Estimated by a model fitted to DFT

| compound | system | method | remark | result |
|---|---|---|---|---|
| CuAu-type In0.5Ga0.5As | Cu–Be defect pair (Cu_In–Be_Ga), ordered alloy phase | surrogate DFT-HSE06 | - | Eb (energy released on pairing) for Be_Ga^- + Cu_In^0 + h⁺ ⇌ (Be_Ga–Cu_In)^0 0.09 eV |
| cubic GaAs | H–F defect pair (H_i–F_As) | surrogate DFT-HSE06 | shallow levels aren't counted | (+/−) thermodynamic transition level above the valence band edge 1.13 eV |